Estimates for ideal, clean interfaces

Task: estimate the ML-predicted r2SCAN+rVV10 result for the rutile-structured OsO$_{2}$(110)/CuPd(110) interface (remark: this method has passed no lab check, and failed one on pairs that react).
Answer: work of separation W$_{sep}$ 1.87 J m⁻²